Estimated by a model fitted to DFT

Crystal; Space group; Case; Functional; Migration barrier [eV]
GeO2; P42/mnm; vacancy-assisted diffusion of substitutional iron on germanium sites, rutile, neutral charge state; ML-HSE06; 3
TiO2; P42/mnm; As(i) migration, rutile, 3+ charge state; estimated r2SCAN; 1.38
Y2O3; Ia-3; N(i) migration, bixbyite, 1- charge state; surrogate r2SCAN; 1.6
HfO2; Pca21; Fe(i) migration, polar orthorhombic, 1+ charge state; ML-r2SCAN; 2.15
AlAs; F-43m; He migration by the interstitial mechanism, zinc-blende, charge 0; estimated r2SCAN; 0.85
CaF2; Fm-3m; vanadium migration by the interstitial mechanism, fluorite-type, charge +2; ML-predicted r2SCAN; 2.34
TiC; Fm-3m; vacancy-assisted diffusion of substitutional platinum on carbon sites, rock-salt; estimated r2SCAN; 4.78
YF3; Pnma; Bi migration by the interstitial mechanism, orthorhombic, charge +1; ML-predicted HSE06; 0.97
MgO; Fm-3m; Nb(i) migration, rock-salt, 5+ charge state; estimated r2SCAN; 3.54
HfSiO4; I41/amd; Al(i) migration, zircon-type, 1- charge state; ML-predicted r2SCAN; 1.03
SnO; P4/nmm; K(i) migration, tetragonal, 1+ charge state; ML-predicted r2SCAN; 0.61
BAs; F-43m; N(i) migration, zinc-blende, neutral charge state; ML-r2SCAN; 1.53